Surrogate-model predictions

ML-estimated HSE06 predicts that the (V_Si–Cu_i) defect complex in diamond cubic Si in Fd-3m (remark: shallow levels aren't counted) has an ε(1+/0) − E_v of 0.23 eV.
estimated HSE06 predicts that the (C_O–Be_i) defect complex in baddeleyite (ZrO2) has a complex binding energy for C_O⁴⁺ + Be_i²⁺ → (C_O-Be_i)⁶⁺ (positive = bound) of -0.73 eV.
estimated HSE06 predicts that the (Na_Hf–V_Hf) defect complex in orthorhombic HfO2 in Pca21 has a complex binding energy for Na_Hf³⁻ + V_Hf⁰ → (Na_Hf-V_Hf)³⁻ (positive = bound) of 1.06 eV.
ML-estimated HSE06 gives the (O_N–Ga_i) defect complex in wurtzite GaN in P63mc a complex binding energy for p-type limit, E_F = E_v (positive = bound) of -1.9 eV.
surrogate r2SCAN predicts that Re migration by the vacancy mechanism in SiC in P63mc (4H, on Si's site, paired with a vacancy of Si, charge +2) has a migration barrier of 5 eV.
ML-estimated HSE06 predicts that the (Be_Al–Ge_Al) defect complex in corundum (Al2O3) (remark: shallow levels aren't counted) has an ε(0/2−) − E_v of 6.08 eV.
ML-estimated HSE06 gives the (Cl_N–Cl_i) defect complex in 2H-AlN (remark: shallow levels aren't counted) an ε(1+/1−) − E_v of 5.25 eV.